Estimates, from a fitted model

For each compound: ML-estimated band-gap energy [eV]; ML-estimated formation enthalpy [eV/atom]; ML-estimated Debye characteristic temperature [K]; ML-estimated highest phonon frequency [cm⁻¹]
AlP0.92Sb0.08 2.1 -0.74 492 460
Cu1.99Cd0.04Zn0.99Sn0.99Se4 1.0 -0.49 248 240
Hf0.89Zr0.11SiO4 7.4 -3.56 622 1000
Sr2MoO5 3.5 -2.81 367 890
Cs2KInCl6 4.8 -2.01 172 310
Tb2O0.15S2.85 2.6 -2.44 290 370
Ba0.56Sr0.44Si2 1.2 -0.46 328 440
Zn0.03Ni0.97O 3.8 -1.26 592 460
BiOBr0.11I0.89 1.7 -1.00 148 470
EuLi2GeO4 2.8 -2.56 436 730
KF0.06Br0.94 [Fm-3m] 7.2 -2.06 174 140
NaPrBaO3 4.4 -2.93 339 500
SrSiSe4Ag2 1.6 -0.85 183 400
Rb2NaEuZnH7 2.5 -0.39 252 1300
Sr0.75Ca0.25Mg2GaN3 2.8 -0.88 516 700
Na0.92K0.08Cl 8.3 -2.14 304 190